Machine-learning estimates, not calculations

Compound & System & Method & Result \\
\hline
theta-Al2O3 & Ti replacing an Al atom paired with a Li_i interstitial & estimated HSE06 & neutral binding energy 1.88 eV \\
wurtzite AlN & K on the Al site paired with a Mn atom at an interstitial site & estimated HSE06 & binding energy with the Fermi level at the valence band's top 1.17 eV \\